Calculated results with some random noise added

| Crystal | Symmetry | Case | Theory | Remark | Result |
|---|---|---|---|---|---|
| rutile titanium dioxide | P4₂/mnm | Ti-vacancy-assisted migration of Ti-site Y, -5 charge state | approximate r2SCAN | The guest and the vacancy have formal charges of one sign, so they may repel, and be kept together only by the definition | migration barrier (along [0 0 1]) 2.06 eV |
| α-quartz silica | P3₂21 | F replacing O paired with S replacing O (FO–SO) | approximate HSE06 | F_O–S_O(+1) has rearranged away from the named sites; the host may rearrange around F_O–S_O(+2) | transition level above valence band (+2/+1) 0.45 eV |
| diamond cubic Si | Fd-3m | C on Si's site next to a vacancy of Si | approximate HSE06 | - | binding energy (positive if they attract) (C_Si(0) + v_Si(-1) → C_Si–v_Si(-1)) 0.57 eV |
| α-Al2O3 | R-3c | Ga on Al's site next to Ge on Al's site | approximate HSE06 | some electrons of Ga_Al–Ge_Al(-3) may be the host's own; some electrons of Ga_Al(-2) may be the host's own | binding energy (positive if they attract) (Ga_Al(-2) + Ge_Al(-1) → Ga_Al–Ge_Al(-3)) -0.77 eV |
| monoclinic zirconia | - | F replacing O paired with Ge replacing Zr (FO–GeZr) | approximate HSE06 | - | binding energy (positive if they attract) (between neutral defects) 1.37 eV |
| ferroelectric orthorhombic hafnium oxide | - | Al replacing Hf paired with an O monovacancy (AlHf–VO) | approximate HSE06 | - | binding energy (positive if they attract) (Fermi level at mid-gap) 1.23 eV |
| monoclinic ordered Hf₀.₅Zr₀.₅O₂ | Pc | Al replacing Zr paired with Y replacing Hf (AlZr–YHf), ordered mixed crystal | approximate HSE06 | - | transition level above valence band (0/-2) 1.55 eV |
| beta-Ga2O3 | C2/m | C on O's site next to Zr on Ga's site | approximate HSE06 | - | transition level above valence band (+1/-1) 3.74 eV |
| hexagonal boron nitride | - | C replacing N paired with a B monovacancy (CN–VB) | approximate HSE06 | C_N–v_B(0) can rearrange into a lower defect; C_N–v_B can rearrange into a lower defect; v_B can rearrange into a lower defect | binding energy (positive if they attract) (between neutral defects) 1.87 eV |
| zircon-type hafnium silicate | - | La replacing Hf paired with a Si-on-Hf antisite (LaHf–SiHf) | approximate HSE06 | - | binding energy (positive if they attract) (La_Hf(-1) + Si_Hf(-2) → La_Hf–Si_Hf(-3)) -0.54 eV |
| molybdenite (molybdenum disulfide) | P6₃/mmc | O replacing S paired with a S monovacancy (OS–VS) | approximate HSE06 | - | binding energy (positive if they attract) (O_S(0) + v_S(0) → O_S–v_S(0)) -0.22 eV |
| wurtzite gallium nitride | - | Ge replacing Ga paired with Mn replacing Ga (GeGa–MnGa) | approximate HSE06 | - | transition level above valence band (+2/+1) 0.11 eV |
| wurtzite ZnO | P63mc | F on O's site next to S on O's site | approximate HSE06 | - | binding energy (positive if they attract) (Fermi level at the conduction band's bottom) -0.08 eV |
| cubic yttrium oxide | Ia3̄ | Al replacing Y paired with F replacing O (AlY–FO) | approximate HSE06 | - | binding energy (positive if they attract) (Al_Y(0) + F_O(-1) → Al_Y–F_O(-1)) 0.69 eV |
| cubic scandium oxide | Ia3̄ | Zr replacing Sc paired with an O monovacancy (ZrSc–VO) | approximate HSE06 | - | binding energy (positive if they attract) (Zr_Sc(-1) + v_O(-1) → Zr_Sc–v_O(-2)) -0.3 eV |
| wurtzite AlN | P63mc | B on Al's site next to C on N's site | approximate HSE06 | - | binding energy (positive if they attract) (B_Al(0) + C_N(0) → B_Al–C_N(0)) 0.41 eV |
| rock-salt titanium carbide | Fm3̄m | C-vacancy-assisted migration of C-site O | approximate r2SCAN | - | migration barrier (in all three dimensions) 3.21 eV |
| cubic boron arsenide | F4̄3m | As-on-B antisite paired with Si replacing B (AsB–SiB) | approximate HSE06 | - | binding energy (positive if they attract) (As_B(0) + Si_B(+1) + e⁻ → As_B–Si_B(0)) 0.44 eV |
| cubic indium oxide | - | Hf replacing In paired with an O monovacancy (HfIn–VO) | approximate HSE06 | - | binding energy (positive if they attract) (Hf_In(+1) + v_O(+1) → Hf_In–v_O(+2)) -1.37 eV |
| ordered zinc-blende Si₀.₅Ge₀.₅ | F4̄3m | diffusion of interstitial H, -1 charge state | approximate r2SCAN | - | migration barrier (in all three dimensions) 1.4 eV |
| fcc copper | Fm3̄m | Cu-vacancy-assisted migration of Cu-site Ga | approximate r2SCAN | - | migration barrier (in all three dimensions) 0.88 eV |
| rhombohedral lanthanum aluminate | R3̄c | diffusion of interstitial Br, +1 charge state | approximate r2SCAN | - | migration barrier (in all three dimensions) 1.58 eV |
| zinc-blende ZnTe | F4̄3m | diffusion of interstitial Ag, +1 charge state | approximate HSE06 | - | migration barrier (in all three dimensions) 0.35 eV |
| 4H-SiC | P63mc | B on Si's site next to O on C's site | approximate HSE06 | - | binding energy (positive if they attract) (B_Si(-1) + O_C(+1) → B_Si–O_C(0)) 1.96 eV |
| hexagonal lanthanum oxide | P3̄m1 | La-vacancy-assisted migration of La-site In, -3 charge state | approximate r2SCAN | - | migration barrier (within the (0 0 1) plane) 1.63 eV |
| rhombohedral lithium tantalate | R3c | diffusion of interstitial Au, +1 charge state | approximate r2SCAN | The r2SCAN search in 80 sites also met a path whose top is at only about 1.3 eV | migration barrier (within the (0 0 1) plane) 1.84 eV |
| cubic zinc sulfide | - | zinc divacancy (VZn–VZn) | approximate HSE06 | v_Zn–v_Zn(-4) is lower with its parts further apart; v_Zn–v_Zn(-4) may not be converged; v_Zn–v_Zn can rearrange into a lower defect | transition level above valence band (-3/-4) 2.6 eV |
| diamond (carbon) | - | B at a substitutional site paired with Si at a substitutional site (BC–SiC) | approximate HSE06 | - | transition level above valence band (+1/0) 0.77 eV |
| garnet YAG | Ia3̄d | diffusion of interstitial Pd, neutral | approximate HSE06 | - | migration barrier (in all three dimensions) 0.58 eV |
| wurtzite beryllium oxide | P6₃mc | B replacing Be paired with a Be monovacancy (BBe–VBe) | approximate HSE06 | - | binding energy (positive if they attract) (B_Be(+1) + v_Be(+1) → B_Be–v_Be(+2)) -0.22 eV |
| zinc-blende gallium arsenide | F4̄3m | diffusion of interstitial Mn, +1 charge state, unpaired electrons: 4 | approximate HSE06 | - | migration barrier (in all three dimensions) 0.39 eV |
| zinc-blende gallium antimonide | F4̄3m | Ga-vacancy-assisted migration of Ga-site Sc, -3 charge state | approximate r2SCAN | - | migration barrier (in all three dimensions) 1.47 eV |